Surrogate-model predictions

Compound, Space group, Case, Theory, Remark, Result
monoclinic ordered Hf0.5Zr0.5O2, "Pc, monoclinic", "Zn_Hf–Y_Hf pair, long-range-ordered alloy", surrogate HSE06, -, "binding energy of the complex (Fermi energy at the conduction band edge, > 0 is attractive) -0.35 eV"
zinc blende gallium monophosphide, "F-43m, cubic", "Lu_i diffusion, triply positive", estimated HSE06, -, migration barrier 1.75 eV
wurtzite gallium mononitride, -, Cu_i–P_N pair, ML-predicted HSE06, -, "binding energy of the complex (P_N^0 + Cu_i^+ → (P_N-Cu_i)^+, > 0 is attractive) 0.31 eV"
zinc blende aluminium arsenide, "F-43m, cubic", "diffusion of Al-site Si via Al vacancies, doubly negative", ML-r2SCAN, -, migration barrier 2.35 eV
alpha-tin(II) oxide, -, Va_Sn–Ti_Sn pair, ML-predicted HSE06, -, "binding energy of the complex (neutral defects, > 0 is attractive) 0.21 eV"
zinc-blende GaAs, F-43m, Ge on Ga's site next to a vacancy of As, ML-HSE06, -, "binding energy of the complex (Fermi energy at the conduction band edge, > 0 is attractive) 0.97 eV"
α-quartz germanium(IV) oxide, "P3121, trigonal", "Co_i diffusion, singly positive", estimated r2SCAN, -, migration barrier 0.3 eV
2H-WSe2, P63/mmc, Sb on W's site next to interstitial Co, estimated HSE06, -, "binding energy of the complex (Sb_W^- + Co_i^+ → (Sb_W-Co_i)^0, > 0 is attractive) 0.42 eV"
zinc blende Si0.5Ge0.5, "F-43m, cubic", "vanadium in an interstitial position paired with a Pt atom occupying a Ge lattice site, long-range-ordered alloy", estimated HSE06, shallow levels aren't counted, (0/−) level relative to the valence band maximum 0.85 eV
quartz (silicon(IV) oxide), "P3221, trigonal", N_O–As_O pair, surrogate HSE06, -, "binding energy of the complex (As_O^0 + N_O^0 → (As_O-N_O)^0, > 0 is attractive) 2.11 eV"
alpha-aluminum(III) oxide, "R-3c, rhombohedral", S_O–Fe_Al pair, ML-predicted HSE06, shallow levels aren't counted, (2+/+) level relative to the valence band maximum 1.52 eV
β-Ga2O3, C2/m, Ca on Ga's site next to Ta on Ga's site, ML-estimated HSE06, -, "binding energy of the complex (Fermi level at the host's own trapped hole's level, > 0 is attractive) 0.29 eV"